Estimates, from a fitted model

# ML-estimated Young modulus [GPa]; ML-estimated room-temperature thermal conductivity [W m⁻¹ K⁻¹]; ML-estimated Debye temperature [kelvin]
Pr0.94Ce0.06Ni5, 160 32.1 359
Nd1.6Er0.4MgGe2, 120 7.6 318
Ce9Mn6N17Si12, 210 5.2 458
Zr2.8Sn1.2, 150 9.8 301
AlB2Pt2, 210 22.1 327
Na0.7Co0.95Mn0.05O2, 100 6.3 399
Sr2Ga6O11, 130 3.49 429
Fe2.94Ge1.06N0.95, 230 8.5 430